Estimates, from a fitted model

ML-estimated high-frequency dielectric constant:
Fe₂.₈As₀.₀₁Al₀.₀₈O₄ is 6.4
O₈SnW₂ is 3.25
FeRh2S4 is 15.8
CoF₄Ni (Cmmm) is 2.28
C0.9B0.1 is 6.4
FeO₈RbW₂ is 3.50
Sn₀.₅₁Pb₀.₄₉Te (Fm3̄m) is 40.1
Ca9Cd3RuSeO16 is 3.92
Ba₄Cl₂Mn₃O₈ (I4/mmm) is 4.57
Cs₃I₇Ti is 4.00
Mg0.52Nb1.48Pb1.83O6.39 is 5.7
IPZr is 8.4
Mg₀.₉₇Fe₀.₀₃O is 2.99
Cu2HgGeSSe3 is 10.0
FeH₂NiO₆P is 3.42
Al₀.₉₄Ga₀.₀₆Br₃ is 2.94
C₀.₂Ge₀.₈ is 12.1
PbZr0.33Hf0.67O3 is 5.5
CdAg2GeTe4 (I-42m) is 10.8
As₃F₂₀V is 1.94
Cd₀.₈₉Zn₀.₁₁O is 5.1
Al₄P₁₂Y is 11.2
Er₂MnS₄ is 5.7
Gd₆MoO₁₂ is 4.48